Estimates for ideal, clean interfaces

NiBr₂ (0001) (R3̄m) grown on KNO₃ (112̄0) (R3m)
functional: surrogate r²SCAN+rVV10
work of separation W_sep: 0.2 J m-2

Zr₃Te (100) (I4̄) grown on Si₃Ge (110) (P4̄m2) [diamond structure (100)]
functional: surrogate r²SCAN+rVV10
remark: this method failed a lab check: work of separation
work of separation W_sep: 3.3 J m-2

SrNbO₃ (010) (Pnma) grown on NdZn (100) (Pm3̄m)
functional: surrogate r²SCAN+rVV10
work of separation W_sep: 2.5 J m-2

Ni₂B (101) (I4/mcm) grown on TiSi₂ (001) (Fddd)
functional: surrogate r²SCAN+rVV10
work of separation W_sep: 4 J m-2

In (110) (I4/mmm) grown on MgBe₂N₂ (101̄1) (P3̄m1)
functional: surrogate r²SCAN+rVV10
remark: this method failed a lab check: work of separation
work of separation W_sep: 0.4 J m-2

P63/mmc Os(0001) on R3m KNO3(11-20)
functional: surrogate r²SCAN+rVV10
remark: this method failed a lab check: work of separation
work of separation W_sep: 1.2 J m-2

AuBr (001) (P4₂/ncm) grown on ZrOS (100) (P2₁3)
functional: surrogate r²SCAN+rVV10
work of separation W_sep: 0.6 J m-2

P3121 BiPO4(10-10) on Fm-3m BaSe(100)
functional: surrogate r²SCAN+rVV10
work of separation W_sep: 0.6 J m-2

Mg (101̄0) (P6₃/mmc) grown on MgS (100) (Fm3̄m)
functional: surrogate r²SCAN+rVV10
remark: this method failed a lab check: work of separation
work of separation W_sep: 0.5 J m-2

ZrB₂ (112̄0) (P6/mmm) grown on Ca₄Bi₂O (001) (I4/mmm)
functional: surrogate r²SCAN+rVV10
remark: this method failed a lab check: work of separation
work of separation W_sep: 1.3 J m-2

FePt (101) (P4/mmm) grown on IrGe₄ (0001) (P3₁21)
functional: surrogate r²SCAN+rVV10
work of separation W_sep: 2.8 J m-2

Co₂MnGa (110) (Fm3̄m) grown on CuInS₂ (110) (I4̄2d)
functional: surrogate r²SCAN+rVV10
remark: this method failed a lab check: work of separation
work of separation W_sep: 1.8 J m-2

CaAg (001) (Cmcm) grown on TiB (101) (Pnma)
functional: surrogate r²SCAN+rVV10
work of separation W_sep: 2.5 J m-2

Hf (0001) bonded to Li₃PO₄ (010)
functional: surrogate r²SCAN+rVV10
remark: this method failed a lab check: a work of adhesion's change between two substrates
work of separation W_sep: 0.8 J m-2

Fm-3m HoTe(100) on Im-3m Cs(110)
functional: surrogate r²SCAN+rVV10
work of separation W_sep: 0.4 J m-2

TmIn₃ (100) (Pm3̄m) grown on V₅Si₃ (100) (I4/mcm)
functional: surrogate r²SCAN+rVV10
work of separation W_sep: 3.4 J m-2

Ta₂B (001) (I4/mcm) grown on Mo₂N (001) (I4₁/amd)
functional: surrogate r²SCAN+rVV10
work of separation W_sep: 5.5 J m-2

Li (110) (Im3̄m) grown on Pd₃S (001) (Cmcm)
functional: surrogate r²SCAN+rVV10
work of separation W_sep: 3 J m-2

MoP (101̄0) (P6̄m2) grown on ThRh₃ (100) (Pm3̄m)
functional: surrogate r²SCAN+rVV10
work of separation W_sep: 4.7 J m-2

CrB₄ (001) (Pnnm) grown on Pd₃Sn (111) (Pm3̄m)
functional: surrogate r²SCAN+rVV10
work of separation W_sep: 3.1 J m-2

Co₂MnGa (100) (Fm3̄m) grown on Co (101̄0) (P6₃/mmc)
functional: surrogate r²SCAN+rVV10
work of separation W_sep: 4.8 J m-2

Ra (110) (Im3̄m) grown on NiB (010) (Cmcm)
functional: surrogate r²SCAN+rVV10
work of separation W_sep: 1.7 J m-2

ZrB₂ (0001) (P6/mmm) grown on GaN (111)A (F4̄3m)
functional: surrogate r²SCAN+rVV10
remark: this method failed a lab check: work of separation
work of separation W_sep: 5.4 J m-2

CaAg (001) (Cmcm) grown on SrTl (111) (Pm3̄m)
functional: surrogate r²SCAN+rVV10
work of separation W_sep: 1.3 J m-2

MoSi₂ (001) (I4/mmm) grown on RbNdSe₂ (0001) (R3̄m)
functional: surrogate r²SCAN+rVV10
remark: this method failed a lab check: work of separation
work of separation W_sep: 0.3 J m-2

Ba (110) bonded to NiGe (111)
functional: surrogate r²SCAN+rVV10
remark: this method has passed no lab check, and failed one on pairs that react
work of separation W_sep: 2 J m-2

Pm-3m NbIr3(100) on Fm-3m LaMg3(100)
functional: surrogate r²SCAN+rVV10
work of separation W_sep: 3.7 J m-2

W (110) (Im3̄m) grown on TiSb₂ (101) (I4/mcm)
functional: surrogate r²SCAN+rVV10
work of separation W_sep: 3.6 J m-2

ZrS (001) (P4/nmm) grown on Pd (111) (Fm3̄m)
functional: surrogate r²SCAN+rVV10
work of separation W_sep: 2.3 J m-2

Fd-3m YPt2(111) on P63/mmc Lu(0001)
functional: surrogate r²SCAN+rVV10
work of separation W_sep: 4.2 J m-2

V₃Ge (110) (Pm3̄n) grown on Co₂B (101) (I4/mcm)
functional: surrogate r²SCAN+rVV10
work of separation W_sep: 5.7 J m-2

TiSi₂ (021) (Cmcm) grown on MnIr (110) (P4/mmm)
functional: surrogate r²SCAN+rVV10
work of separation W_sep: 4.2 J m-2